Estimates from a network trained on simulations for possibly hypothetical materials (not first-principles results)

Within ML-r2SCAN, the (211) face of EuCu3Ru4O12 [#204] is found to have a surface energy of 1.59 J/m2.
The (011) face of Ba4TaSiSbS11 [#2] was studied in ML-r²SCAN+rVV10, where its surface energy equals 0.42 J/m2.
The (310) face of ScFe2Al4 [#139] was studied in ML-PBEsol, where its surface energy equals 1.96 J/m2.
The (20-1) surface of Ni4Ge [P-1] was studied in ML-RPBE, where its surface energy equals 1.45 J/m2.
Within ML-r2SCAN, the (013) face of Zr2BeSi [#11] is found to have a surface energy of 2.02 J/m2.
The (11-20) face of Ti2MnIr2In2 [#160] was studied in ML-r2SCAN, where its surface energy equals 1.62 J/m2.
The (112) surface of PSe [P4/nmm] was studied in ML-r2SCAN, where its surface energy equals 0.06 J/m2.
The (111) surface of TiSi3NiRu9 [I-4] was studied in ML-r2SCAN, where its surface energy equals 2.50 J/m2.